Predictions of a model fitted to DFT for known or invented materials (not first-principles results):

[ML-r²SCAN+rVV10] Sr6Bi3P in P21/c: electron band mass = 0.14 m0
[ML-r²SCAN+rVV10] 2L-TiO2 (remark: this method failed a lab check): W_sep = 0.38 J/m2